Wherever a method is named below, the value is a machine-learned estimate of what it would give, not a calculation or measurement. Some random noise has been added.

Going by ML-r2SCAN meta-GGA, the best-site segregation energy for Bi on a host lattice site at an interface site in the TiO$_2$/Si(100) stack (remark: an idealized interface; a learned potential made the glass) should be about -0.6 eV.
The short answer is that the ML-r2SCAN meta-GGA interface segregation energy (referenced to the dopant inside the semiconductor, negative if the best interface site attracts it) for the Nb/Si(100) interface with Au at an interstitial site (remark: an idealized interface) is -3.0 eV.
For the F_O–Se_O pair in wurtzite BeO, the association energy (isolated defects minus complex) for neutral pair from neutral constituents expected from ML-HSE06 hybrid DFT is -0.1 eV.
ML-HSE06 hybrid DFT predicts the complex binding energy (neutral pair from neutral constituents, isolated defects minus complex) for Ti-site Zr adjacent to B in an interstitial position in antiferrodistortive strontium titanate to be about 1.2 eV.
Within the ML-r2SCAN meta-GGA approximation, the relaxed separation work for Ti-terminated Ti$_2$AlC(0001) covered first with 4.7 atoms of O per square nanometre and then with Ag(111) (remark: not checked against measurements) takes the value 1.4 J m⁻².
Within ML-HSE06 hybrid DFT, the pair binding energy (neutral pair from neutral constituents, energy released on pairing) for Cr on Ge's site next to interstitial W in diamond-cubic Ge (Fd-3m) comes to 2.6 eV.
Q: What is the ML-HSE06 hybrid DFT complex binding energy for neutral defects (> 0 is attractive) for a complex of a B self-interstitial and interstitial S in zinc-blende BN? A: about 4.90 eV.
